Machine-learning estimates for known or invented materials (not calculations):

* tetragonal CoAl<sub>8</sub>Ta<sub>6</sub>Sc<sub>2</sub>Si<sub>10</sub> in I4/mmm: ML-r2SCAN meta-GGA imaginary permittivity ε″ at 633 nm 21
* rhombohedral Pd<sub>3</sub>Te<sub>2</sub>S<sub>6</sub> in R-3: ML-r2SCAN meta-GGA imaginary permittivity ε″ at 633 nm 9
* YFeGa3 in P1: ML-r2SCAN meta-GGA imaginary permittivity ε″ at 633 nm 23
* orthorhombic SnSr<sub>2</sub>Sb<sub>2</sub> in Amm2: ML-r2SCAN meta-GGA imaginary permittivity ε″ at 633 nm 14
* cubic Pt<sub>8</sub>Co<sub>7</sub>Sc<sub>3</sub>Mg<sub>3</sub> in P-43m: ML-r2SCAN meta-GGA imaginary permittivity ε″ at 633 nm 23
* Zr3PdB in P63/m: ML-r2SCAN meta-GGA imaginary permittivity ε″ at 633 nm 21
* TaVNiPt in Pmmm: ML-r2SCAN meta-GGA imaginary permittivity ε″ at 633 nm 27
* BaPdGa3 in Cmcm: ML-r2SCAN meta-GGA imaginary permittivity ε″ at 633 nm 16